# Approximate values from a learned model for possibly hypothetical materials (not calculations)

Calculations on F on O's site in ErMoO4Cl (space group C2/m) (in the growth that favours it most) with ML-r²SCAN with HSE06 band edges (remark: further charges may be stable) yield a ΔHf (EF = E_VBM + Eg/2) of 0.85 eV.
Calculations on a selenium substitutional on arsenic in cubic VRuAs (space group F-43m, no. 216) (growth conditions most conducive to defect formation) with ML-r²SCAN with HSE06 band edges (remark: further charges may be stable) yield a ΔHf (EF = E_VBM + Eg/2) of 1.13 eV.
With an ML model of the study of a defect (r²SCAN+rVV10, against HSE06's band edges), we obtain for a cadmium substitutional on indium in orthorhombic TlInS2 (space group P2_12_12_1, no. 19) (remark: further charges may be stable) a ΔHf of the defect at EF = E_VBM + Eg/2 in its most favorable growth limit of 0.02 eV.
With an ML model of the study of a defect (r²SCAN, against HSE06's band edges), we obtain for a hydrogen interstitial in orthorhombic Ag3TaTe3Se (space group Pmn2_1, no. 31) (remark: further charges may be stable) a ΔHf of the defect at EF = E_VBM + Eg/2 in its most favorable growth limit of 1.54 eV.